Surrogate-model predictions

We ran ML-predicted HSE06 hybrid DFT on O on Si's site next to Sn on Si's site in 4H-SiC [P63mc] and found that its binding energy for p-type limit, EF = Ev (positive if bound) is 0.28 eV. We ran estimated HSE06 hybrid DFT on a vacancy of O next to interstitial Li in monoclinic HfO2 [P21/c] and found that its binding energy for V_O× + Li_i• ⇌ (V_O-Li_i)• (positive if bound) is 0.69 eV. We ran estimated HSE06 hybrid DFT on P at a substitutional site next to an interstitial Cr atom in diamond-cubic germanium and found that its binding energy for P_Ge• + Cr_i× ⇌ (P_Ge-Cr_i)• (positive if bound) is 0.27 eV. When a vacancy of Si next to interstitial K in Si2N2O [Cmc21] is calculated with surrogate HSE06 hybrid DFT, the binding energy for V_Si′′′′ + K_i• ⇌ (V_Si-K_i)′′′ (positive if bound) is 4.92 eV. When a Zr atom occupying an Al lattice site next to an interstitial Cu atom in alpha-alumina is calculated with ML-HSE06 hybrid DFT, the binding energy for Zr_Al× + Cu_i′ ⇌ (Zr_Al-Cu_i)′ (positive if bound) is 1.66 eV. When a Zr atom occupying a Ga lattice site next to an interstitial K atom in β-gallium oxide is calculated with estimated HSE06 hybrid DFT, the binding energy for Zr_Ga• + K_i• ⇌ (Zr_Ga-K_i)•• (positive if bound) is -0.35 eV. When a C atom occupying an O lattice site next to a Ga atom occupying a Zn lattice site in wurtzite zinc oxide is calculated with surrogate HSE06 hybrid DFT, the binding energy for neutral defects (positive if bound) is 1.5 eV. When a Sr atom occupying a Zr lattice site next to a Ta atom occupying a Zr lattice site in baddeleyite (zirconia) is calculated with surrogate HSE06 hybrid DFT, the binding energy for Sr_Zr× + Ta_Zr• ⇌ (Sr_Zr-Ta_Zr)• (positive if bound) is 0.13 eV. We ran estimated HSE06 hybrid DFT on a Si atom occupying a B lattice site next to a Zn atom occupying a B lattice site in c-boron nitride and found that its binding energy for Si_B• + Zn_B× ⇌ (Si_B-Zn_B)• (positive if bound) is 0.14 eV. When La on Si's site next to Ta on Si's site in beta-Si3N4 [P63/m] is calculated with ML-predicted HSE06 hybrid DFT, the binding energy for La_Si• + Ta_Si• ⇌ (La_Si-Ta_Si)•• (positive if bound) is 0.2 eV. When an Ag atom occupying a La lattice site next to a C atom occupying a La lattice site in hexagonal lanthanum oxide [P-3m1, #164] is calculated with ML-estimated HSE06 hybrid DFT, the binding energy for Ag_La′ + C_La• ⇌ (Ag_La-C_La)× (positive if bound) is 0.85 eV. We ran ML-estimated HSE06 hybrid DFT on Fe on Ga's site next to Mn on Ga's site in wurtzite GaN [P63mc] and found that its binding energy for n-type limit, EF = Ec (positive if bound) is -0.22 eV.